Estimated by a model fitted to DFT

## ferroelectric orthorhombic HfO2, S–Si defect pair (S_O–Si_Hf)
surrogate hybrid DFT (HSE06) results
remark: shallow levels aren't counted
(2+/0) CTL above the VBM: 2.21 eV

## 4H-SiC (P63mc), Cl on C's site next to Ga on C's site
ML-predicted hybrid DFT (HSE06) results
remark: shallow levels aren't counted
(−/2−) CTL above the VBM: 3.14 eV